Estimated by a model fitted to DFT

ML-predicted r2SCAN+rVV10 predicts that MgCN$_2$(01-12) covered by MgAu(110) (remark: this method failed a lab check: work of separation) has a work of separation per unit area of 0.5 J/m².

ML-predicted r2SCAN+rVV10 gives BaMg$_2$P$_2$(10-11) covered by TiC(100) (remark: this method failed a lab check: work of separation) a work of separation per unit area of 0.7 J/m².